We used a machine-learned model to estimate what the named method would give for every value below; these are not calculations or measurements. Some random noise has been added.

The short answer is that the ML-r2SCAN interface segregation energy for an interface between ZrSi and Si(110) containing a single Ga atom replacing Si (remark: an idealized interface) is -0.6 eV.
ML-r2SCAN predicts the relaxed work of separation (cost per unit area of detaching the film, with the impurity on the more favourable face) for the Al3Sc(111)/rhombohedral oxyfluoride-type YOF(0001) interface after the addition of an amount of C equivalent to 1/4 ML (remark: not checked against measurements) to be 0.7 J/m2.
With the ML-HSE06 functional, the pairing energy (isolated neutral defects minus neutral pair, positive if bound) for one Ru atom in an interstitial position and C occupying one O site in adjacent positions in the hexagonal La2O3 lattice works out to 4.6 eV.
Note that the ML-r2SCAN impurity-modified work of separation for the Re(0001)/MoO2(010) (tugarinovite structure) interface with 1/2 ML of O (remark: not checked against measurements) is 1.01 J/m2.
Based on ML-r2SCAN, the energy of segregation (dopant at the optimal interface site minus dopant in the semiconductor) for one Cl atom in an interstitial position at the HfH2/Si(001) interface (remark: an idealized interface) is estimated at about -2.29 eV.
For InP with a single Ru atom replacing In sitting right next to one Nb atom in an interstitial position, the ML-HSE06 defect binding energy (pair and separate parts all uncharged, positive means bound) is 1.6 eV.
The value we adopt for the ML-HSE06 neutral-state binding energy of the 1NN complex of Zn at an interstitial site with Fe at a site normally held by Ga in Ga2O3 is 1.3 eV.
With ML-HSE06, the neutral-state binding energy for the nearest-neighbour configuration of a single O atom replacing C and one Te atom in place of a host C atom in 3C-SiC is about 1.7 eV.
ML-r2SCAN+rVV10 relaxed film-substrate work of separation for the Pd(001)-on-ZrO2(110) (polar orthorhombic hafnia structure) interface carrying 2.7 P atoms per square nanometre (remark: this method failed a lab check: a work of adhesion's change between two substrates): about 1.5 J/m².
The ML-r2SCAN+rVV10 film-substrate work of separation (including relaxation, with the impurity remaining on the surface where it is more stable) for the Rh(111)-on-IrO2(101) (rutile structure) interface carrying H at an areal density of 8.2 nm^-2 (remark: this method has passed no lab check, and failed one on pairs that react) is 2.1 J/m².
The short answer is that the ML-HSE06 pairwise binding energy for Si (Fd-3m) containing one Cl atom in an interstitial position and substitutional Al as nearest neighbours (remark: all defects neutral) is 1.0 eV.
For the nearest-neighbour configuration of the Ni_i defect and Cr at an interstitial site in rutile TiO2, the neutral-state binding energy expected from ML-HSE06 is 0.0 eV.
Based on ML-HSE06, the defect binding energy (pair and separate parts all uncharged, positive means bound) for an empty Zn lattice site paired with the Cd_Zn substitutional defect at nearest-neighbour distance in zinc-blende ZnTe is estimated at 0.1 eV.
For reference, the ML-HSE06 pair binding energy (neutral charge states, negative if unbound) for an interstitial Fe atom next to Na at an interstitial site in cubic BN is 3.16 eV.
What does ML-HSE06 give for the neutral-state binding energy of the nearest-neighbour configuration of Au at an interstitial site and Li substituting for Zr in ZrO2? 3.74 eV.
With exchange and correlation described by ML-HSE06, the pairing energy (isolated neutral defects minus neutral pair, positive if bound) for the W-on-Ge substitution next to Ba at a site normally held by Ge in Ge (Fd-3m) is 1.9 eV.
In the ML-r2SCAN description of an interface between Nb and Ge(111) containing one Cl atom in an interstitial position (remark: an idealized interface), the dopant segregation energy (best interface site relative to the semiconductor interior, negative if the interface is preferred) is -3.2 eV.
Entry for N on the Ge sublattice at the Lu3Si5/Ge(111) interface (remark: an idealized interface): ML-r2SCAN bulk-to-interface segregation energy = -3.81 eV.
